Neural-network predictions for possibly hypothetical materials (not simulated directly):

crystal, space group, functional, result
Ca4Pr, R-3m, ML-r2SCAN, shear elastic modulus 10.3 GPa
GeCu3 (221), Pm-3m, ML-r2SCAN, work function 4.61 eV
monoclinic Al2O3(100)/orthorhombic Si2CN4(100), -, ML-r2SCAN+rVV10 with HSE06 band edges, valence band offset of Al2O3 with respect to Si2CN4 -1.37 eV
Hf6ZrSnO16, P-42m, ML-HSE06, predicted bandgap energy 5.96 eV